Estimates, from a fitted model

We study Ba0.85Na0.15Si2, whose ML-estimated fundamental gap is 1.03 electronvolts. We study Cs0.99Rb0.01SmCdSe3, whose ML-estimated fundamental gap is 2.64 electronvolts. We study Ni3Ge2Te6, whose ML-estimated Debye temperature is 177 kelvins. We study Zr0.36Y0.64Pb3, whose ML-estimated Debye temperature is 138 kelvins.